Approximate values from a learned model for known or invented materials (not first-principles results):

ML-r²SCAN+rVV10 run on I41md TaAs(001) on C2/c Ta2O5(100) finished: minimum atom–atom distance between film and substrate = 2.02 Å
ML-r²SCAN+rVV10 run on P42/mnm MoO2(101) on Pm-3m MgAu(110) finished: minimum atom–atom distance between film and substrate = 2.00 Å
ML-r²SCAN+rVV10 run on LaCu2(0001) [P6/mmm] on top of cadmium selenide (0001)A [P6_3mc] finished: minimum atom–atom distance between film and substrate = 2.62 Å
ML-r²SCAN+rVV10 run on tantalum nitride (100) [Fm-3m] on top of zinc diphosphide (001) [P4_32_12] finished: minimum atom–atom distance between film and substrate = 2.29 Å
ML-r²SCAN+rVV10 run on tetrapalladium sulfide (110) [P-42_1c] on top of aluminum antimonide (110) [F-43m] finished: minimum atom–atom distance between film and substrate = 2.43 Å
ML-r²SCAN+rVV10 run on aluminum(110) [Fm-3m] on top of Ti5Al2C3(0001) [R-3m] finished: minimum atom–atom distance between film and substrate = 2.66 Å
ML-r²SCAN+rVV10 run on vanadium nitride (100) [Fm-3m] on top of antimony selenide (100) [Pnma] finished: minimum atom–atom distance between film and substrate = 2.72 Å
ML-r²SCAN+rVV10 run on Im-3m Li(111) on Cm AlGa3N4(010) [wurtzite (11-20)] finished: minimum atom–atom distance between film and substrate = 1.87 Å
ML-r²SCAN+rVV10 run on F-43m AlSb(110) on Pnma CaV2O6(001) finished: minimum atom–atom distance between film and substrate = 1.77 Å
ML-r²SCAN+rVV10 run on iron rhodium (110) [Pm-3m] on top of SnBi2Te4(0001) [R-3m] finished: minimum atom–atom distance between film and substrate = 2.64 Å
ML-r²SCAN+rVV10 run on magnesium fluoride (100) [P4_2/mnm] on top of LaCuO2(01-12) [R-3m] finished: minimum atom–atom distance between film and substrate = 2.04 Å
ML-r²SCAN+rVV10 run on potassium sulfide (111) [Fm-3m] on top of calcium stannate (0001) [R-3] finished: minimum atom–atom distance between film and substrate = 2.63 Å
ML-r²SCAN+rVV10 run on Co2MnSi(110) [Fm-3m] on top of zirconia(001) [P4_2/nmc], lattice match 2 finished: minimum atom–atom distance between film and substrate = 1.88 Å
ML-r²SCAN+rVV10 run on tantalum disulfide (0001) [P6_3/mmc] on top of tantalum oxynitride (100) [P2_1/c] finished: minimum atom–atom distance between film and substrate = 2.80 Å
ML-r²SCAN+rVV10 run on magnesium(0001) [P6_3/mmc] on top of PrCd(111) [Pm-3m] finished: minimum atom–atom distance between film and substrate = 2.90 Å
ML-r²SCAN+rVV10 run on ZrRh3(110) [Pm-3m] on top of lanthanum oxyfluoride (101) [P4/nmm] finished: minimum atom–atom distance between film and substrate = 2.08 Å